Calculated results with some random noise added

Crystal; Symmetry; System; Theory; Remark; Result
zinc-blende ZnTe; -; N_Te substitutional defect adjacent to Al substituting for Zn; approximate HSE06; -; equilibrium binding energy at the valence band's top 0.73 eV
SnO2; P42/mnm; Br on interstitial sites carrying total charge -1, rutile; approximate r2SCAN; In r2SCAN a form with the displaced host atom further from the guest, or the host further rearranged, lies up to 0.5 eV below the lowest compact form; rate-limiting migration barrier (along [0 0 1]) 0.23 eV
wurtzite AlN; P63mc; substitutional carbon on the nitrogen sublattice next to magnesium on the aluminum site; approximate HSE06; "C_N–Mg_Al(+5) can rearrange into a lower defect; C_N–Mg_Al(+5) may not be converged; C_N(+5) may not be converged"; charge-conserving binding energy for C_N(+5) + Mg_Al(0) → C_N–Mg_Al(+5) 2.79 eV
zinc-blende SiGe; F-43m; Sb replacing a Si atom paired with a F_i interstitial, an ordered alloy; approximate HSE06; F_i can rearrange into a lower defect; binding energy of the neutral pair 1 eV
HfZrO4; Pc; nearest-neighbor pair of interstitial hydrogen and fluorine replacing an oxygen atom, an ordered alloy; approximate HSE06; -; binding energy with pair and constituents neutral 2.56 eV
TiSi2; Fddd; Mn_Ti–V_Ti complex, C54; approximate r2SCAN; -; energy barrier for diffusion (excluding formation) (along [0 1 1]) 4.19 eV
ZnS; -; Mo(i) carrying total charge +3, zinc-blende, unpaired electrons: 3; approximate HSE06; -; rate-limiting migration barrier (in all three dimensions) 1.42 eV
monoclinic ZrO2; P21/c; Hf atom occupying a Zr site next to substitutional Nb on the Zr sublattice; approximate HSE06; -; binding energy (positive if they attract) (Fermi level at the conduction band's bottom) -0.28 eV